Machine-learning estimates, not calculations

According to ML-r²SCAN+rVV10, Fm-3m Pd(100) on Fm-3m LaS(100) has a work of separation per unit area of 3 J m-2.